Surrogate-model predictions for possibly hypothetical materials:

Calculations on a neutral sulfur vacancy in RbNaPuSnS₄ [R3, #146] (S-rich limit) with ML-r2SCAN+rVV10 yield an E_form of 2.17 eV.

Calculations on a neutral S vacancy in Ta2CS2 [P-3m1] (S-rich) with ML-r2SCAN+rVV10 yield an E_form of 3.01 eV.

With ML-r2SCAN, we obtain for a neutral iron vacancy in Li₄FeRuO₆ [C2, #5] (Fe-rich limit) an E_form of 5.99 eV.

With ML-r2SCAN, we obtain for a neutral nitrogen vacancy in YHf₄N₆ [C2/m, #12] (N-rich limit) an E_form of 4.17 eV.

Calculations on a neutral nickel vacancy in Ni₃Ga₂Ge [P2₁2₁2₁, #19] (Ni-rich limit) with ML-r2SCAN yield an E_form of 0.76 eV.

With ML-r2SCAN+rVV10, we obtain for a neutral Te vacancy in K4HgCoTe2 [P-1] (Te-rich) an E_form of 3.69 eV.

With ML-r2SCAN, we obtain for a neutral Al vacancy in CaTa2Al5Cu5 [P4/mmm] (Al-rich) an E_form of 2.24 eV.

With ML-r2SCAN, we obtain for a neutral nickel vacancy in Ca₁₆NiS₁₅ [Im-3m, #229] (Ni-rich limit) an E_form of 0.21 eV.